compound & symmetry & case & functional & surface energy [J/m2] \\
\hline
(101̄)-oriented Zr₅Cd₂P₃O₁₃ surface & C2/m & - & ML-r²SCAN & 0.65 \\
NbO(AsO₄) & P4̄m2 & (211) surface plane & ML-r²SCAN & 0.98 \\